Estimates, from a fitted model

Table. ML-estimated fundamental band gap [eV].
YBi₂Cl₀.₉₆Br₀.₀₄O₄ 2.49
SmGd₄InS₉ 2.02
Na₅AlSe₄ 3.01
K0.571Sr0.998Ce0.001P1.43O4 6.77
NaH₂I₂.₂Br₀.₈O₉ 4.16
Ca₈ZnSb₂N₄ 1.37
EuIr3.8Rh0.2In2Ge4 0.24
Ag₂CuSbS₄ 1.16
Ag₂CaS₄Sn 1.74
Al₂Se₂.₈₅S₀.₁₅ (space group Cc) 3.16
Cs3La0.55P1.45Br9 2.73
Ca₂NiWS₆ 0.92
BrCl₅PbRb₂ 2.72
In₄Sb₃S₁₀ 1.72
Sb4CdAs4Se 0.74
Cu₂ZnGe₀.₃₃Si₀.₆₇S₄ 2.59